P63mc AlN(10-10) on P-3m1 CaMg2N2(0001) / ML-r²SCAN+rVV10 with HSE06 band edges / band offset VBM(film) − VBM(substrate): -1.5 eV
Immm CsS(011)/R-3m Ba2PCl(0001) heterointerface / ML-r²SCAN+rVV10 with HSE06 band edges / band offset VBM(film) − VBM(substrate): -0.5 eV
Pnma Sr3GeO(001)/P2/c MgWO4(110) heterointerface, coincidence cell 2 / ML-r²SCAN+rVV10 with HSE06 band edges / band offset VBM(film) − VBM(substrate): 4.7 eV
R-3m KHoS2(0001) on P3221 SiO2(10-10) / ML-r²SCAN+rVV10 with HSE06 band edges (remark: 4f levels left out) / band offset VBM(film) − VBM(substrate): 5.2 eV
P-3m1 MgCl2(0001) on I-42m Cu2CdSiTe4(001) / ML-r²SCAN+rVV10 with HSE06 band edges / band offset VBM(film) − VBM(substrate): -4.4 eV
P2/c NiWO4(010)/F-43m AlSb(110) heterointerface / ML-r²SCAN+rVV10 with HSE06 band edges / band offset VBM(film) − VBM(substrate): -2.9 eV
I4/mmm BaO2(001)/P6_3/mmc MoS2(0001) heterointerface / ML-r²SCAN+rVV10 with HSE06 band edges / band offset VBM(film) − VBM(substrate): -0.2 eV
R3m MoS2(0001) on R-3m YOF(0001) / ML-r²SCAN+rVV10 with HSE06 band edges / band offset VBM(film) − VBM(substrate): 1.8 eV
Fd-3m ZnGa2O4(110)/R-3m Bi2GeTe4(0001) heterointerface / ML-r²SCAN+rVV10 with HSE06 band edges / band offset VBM(film) − VBM(substrate): -2.9 eV
I-42d CuInS2(110)/I-42m Ag2ZnSnS4(103) heterointerface / ML-r²SCAN+rVV10 with HSE06 band edges / band offset VBM(film) − VBM(substrate): 0.3 eV
R-3m Sb2Te3(0001)/F-43m BN(110) heterointerface / ML-r²SCAN+rVV10 with HSE06 band edges / band offset VBM(film) − VBM(substrate): 3.2 eV
F-43m GaAs(100)/Pnnm Bi2O2S(110) heterointerface / ML-r²SCAN+rVV10 with HSE06 band edges / band offset VBM(film) − VBM(substrate): 1.5 eV
P-3m1 Cs2PtC2(10-10)/I4/mmm Sr2ZnN2(001) heterointerface / ML-r²SCAN+rVV10 with HSE06 band edges / band offset VBM(film) − VBM(substrate): -0.1 eV
P-3m1 ZrS2(0001)/Pnma GeS(001) heterointerface / ML-r²SCAN+rVV10 with HSE06 band edges / band offset VBM(film) − VBM(substrate): -1.2 eV
P3_121 Se(10-10)/Cmcm DyCl3(001) heterointerface / ML-r²SCAN+rVV10 with HSE06 band edges (remark: 4f levels left out) / band offset VBM(film) − VBM(substrate): 3.2 eV
Fm-3m MgSe(100)/P2_1/m TiS3(001) heterointerface / ML-r²SCAN+rVV10 with HSE06 band edges / band offset VBM(film) − VBM(substrate): 0.4 eV
Cmc21 Al4CO4(010) on Pnma MoO3(100) / ML-r²SCAN+rVV10 with HSE06 band edges / band offset VBM(film) − VBM(substrate): 1.2 eV
Pnma GaO2H(100)/R-3m Sr3V2O8(0001) heterointerface / ML-r²SCAN+rVV10 with HSE06 band edges / band offset VBM(film) − VBM(substrate): -2.2 eV
Fm-3m Mg2Sn(111)/Fdd2 PdF4(110) heterointerface, coincidence cell 2 / ML-r²SCAN+rVV10 with HSE06 band edges / band offset VBM(film) − VBM(substrate): 2.2 eV
I4/mmm Ba4As2O(001) on R-3m KHoS2(0001) / ML-r²SCAN+rVV10 with HSE06 band edges (remark: 4f levels left out) / band offset VBM(film) − VBM(substrate): 0.8 eV
I-43m Li3NbO4(110) on I4/mmm Ba2HfS4(001) / ML-r²SCAN+rVV10 with HSE06 band edges / band offset VBM(film) − VBM(substrate): -2.1 eV
Fm-3m MgO(100)/R-3m NaNdO2(10-14) heterointerface / ML-r²SCAN+rVV10 with HSE06 band edges (remark: 4f levels left out) / band offset VBM(film) − VBM(substrate): -0.2 eV
Fm-3m CeO2(111)/Fm-3m AgBr(100) heterointerface / ML-r²SCAN+rVV10 with HSE06 band edges / band offset VBM(film) − VBM(substrate): -1.9 eV
C2/c Ta2O5(110)/R-3 CaSnO3(0001) heterointerface / ML-r²SCAN+rVV10 with HSE06 band edges / band offset VBM(film) − VBM(substrate): 0.7 eV
R-3m Bi2Se3(0001)/P6_3/mmc Li3As(0001) heterointerface / ML-r²SCAN+rVV10 with HSE06 band edges / band offset VBM(film) − VBM(substrate): -1.0 eV
Pm-3m SrTiO3(100)/Pm-3m BaSnO3(100) heterointerface / ML-r²SCAN+rVV10 with HSE06 band edges / band offset VBM(film) − VBM(substrate): 0.4 eV
R3m MoS2(0001)/Fm-3m LiI(100) heterointerface / ML-r²SCAN+rVV10 with HSE06 band edges / band offset VBM(film) − VBM(substrate): 0.5 eV
F-43m AlSb(110) on I-42m Cu2CdSnTe4(001) / ML-r²SCAN+rVV10 with HSE06 band edges / band offset VBM(film) − VBM(substrate): -0.1 eV
R3m InSe(0001) on Fm-3m GeTe(100) / ML-r²SCAN+rVV10 with HSE06 band edges / band offset VBM(film) − VBM(substrate): -1.3 eV
I4_1/amd TiO2(101)/Pnma GeS(100) heterointerface / ML-r²SCAN+rVV10 with HSE06 band edges / band offset VBM(film) − VBM(substrate): -3.1 eV
Pbcm TlF(100)/Fd-3m Ge(110) heterointerface / ML-r²SCAN+rVV10 with HSE06 band edges / band offset VBM(film) − VBM(substrate): -1.9 eV
I4/mmm Bi2O2Se(103) on I-42d AgAlSe2(101) / ML-r²SCAN+rVV10 with HSE06 band edges / band offset VBM(film) − VBM(substrate): -0.3 eV